Estimates for ideal, clean interfaces

Re(0001)/Mg-terminated MgB2(0001) interface by ML-predicted r2SCAN+rVV10 (remark: this method has passed no lab check, and failed one on pairs that react) -> ideal work of separation (W_sep) 3.24 J m-2
Cmcm YSi(010) on Fddd TiSi2(111) by ML-predicted r2SCAN+rVV10 -> separation work 2.09 J m-2
ZrIr3(110)/MgAl2O4(100) interface by ML-predicted r2SCAN+rVV10 (remark: this method failed a lab check: work of separation) -> separation work 2.58 J m-2
LaGa2(10-11)/NiMnSb(100) interface by ML-predicted r2SCAN+rVV10 -> separation work 2.64 J m-2
V(110)/diamond-structured C(110) interface by ML-predicted r2SCAN+rVV10 (remark: this method failed its lab check) -> ideal work of separation (W_sep) 7.2 J m-2
hexagonal C(0001)/YPt3(110) interface by ML-predicted r2SCAN+rVV10 -> separation work 0.79 J m-2
HfRu(111)/CoGa3(111) interface by ML-predicted r2SCAN+rVV10 -> separation work 4.4 J m-2
Ru2Si(010)/Ca2Nb2O7(110) interface by ML-predicted r2SCAN+rVV10 (remark: this method failed a lab check: work of separation) -> separation work 1.01 J m-2